# Learned estimates of DFT results (not calculations)

[ML-r²SCAN with HSE06's shift] amorphous Si0.51B0.49OxNy (N/(N+O) = 0.36) (remark: a learned potential made the glass; this method failed a lab check): predicted Tauc gap = 5.29 eV
[ML-r²SCAN with HSE06's shift] amorphous P2O5/HfO2-doped ZrO2 (13.6 mol% P2O5 and 5.7 mol% HfO2) (remark: a learned potential made the glass; this method failed a lab check): predicted Tauc gap = 5.29 eV
[ML-r²SCAN with HSE06's shift] amorphous Si0.71Y0.19Ca0.1OxNy (N/(N+O) = 0.47) (remark: a learned potential made the glass; this method failed a lab check): predicted Tauc gap = 4.75 eV
[ML-r²SCAN with HSE06's shift] amorphous La0.51Hf0.49OxNy (N/(N+O) = 0.13) (remark: a learned potential made the glass; this method failed a lab check): predicted Tauc gap = 3.98 eV